According to ML-r2SCAN+rVV10 with HSE06 band edges, Te(10-10) [P3_121] covered by RbLaO2(0001) [R-3m] has a valence band offset ΔEv (positive if lower in Te) of -0.39 eV.